Estimated by a model fitted to DFT

Q: What does surrogate HSE06 hybrid DFT give for the Fᵢ–In(Ga) complex in zinc-blende gallium arsenide?
A: The binding energy (positive if they attract) (between neutral defects) is 0.01 eV.

Q: What does ML-predicted HSE06 hybrid DFT give for the Siᵢ–Naᵢ complex in diamond cubic silicon?
A: The binding energy (positive if they attract) (Fermi level at mid-gap) is 0.38 eV.

Task: estimate the surrogate HSE06 hybrid DFT result for Ga on O's site next to Nb on Si's site in Si2N2O in Cmc21.
Answer: binding energy (positive if they attract) (Ga_O(0) + Nb_Si(+1) → Ga_O–Nb_Si(+1)) 1.5 eV

Task: estimate the estimated HSE06 hybrid DFT result for the Na(Ga)–As(Ga) complex in zinc-blende gallium phosphide.
Answer: binding energy (positive if they attract) (As_Ga(+1) + Na_Ga(-2) → As_Ga–Na_Ga(-1)) 0.91 eV

Q: What does ML-estimated HSE06 hybrid DFT give for the Sr(B)–Ba(B) complex in c-boron nitride?
A: The binding energy (positive if they attract) (Ba_B(0) + Sr_B(0) → Ba_B–Sr_B(0)) is 1.9 eV.

Q: What does ML-estimated HSE06 hybrid DFT give for the Naᵢ–C(As) complex in CuAu-type In₀.₅Ga₀.₅As (ordered alloy phase)?
A: The binding energy (positive if they attract) (C_As(-1) + Na_i(+1) → C_As–Na_i(0)) is 0.3 eV.

Task: estimate the estimated HSE06 hybrid DFT result for the Clᵢ–Re(Hf) complex in hafnium silicate in I4₁/amd.
Answer: binding energy (positive if they attract) (Re_Hf(-3) + Cl_i(-1) → Re_Hf–Cl_i(-4)) 0.41 eV

Q: What does estimated HSE06 hybrid DFT give for As on Zr's site next to C on Hf's site in HfZrO4 in Pc (an ordered alloy)?
A: The binding energy (positive if they attract) (between neutral defects) is 0.93 eV.

Task: estimate the ML-estimated HSE06 hybrid DFT result for the P(O)–F(O) complex in A-lanthana.
Answer: binding energy (positive if they attract) (between neutral defects) 2.62 eV

Q: What does ML-HSE06 hybrid DFT give for Lu on Si's site next to interstitial K in alpha-quartz SiO2 in P3221?
A: The binding energy (positive if they attract) (Lu_Si(-1) + K_i(+1) → Lu_Si–K_i(0)) is 1.41 eV.

Task: estimate the ML-HSE06 hybrid DFT result for the Kᵢ–B(Ge) complex in α-germanium.
Answer: binding energy (positive if they attract) (B_Ge(-1) + K_i(+1) → B_Ge–K_i(0)) 0.29 eV

Task: estimate the surrogate HSE06 hybrid DFT result for the Mnᵢ–Li(Hf) complex in monoclinic hafnia.
Answer: binding energy (positive if they attract) (between neutral defects) 7.47 eV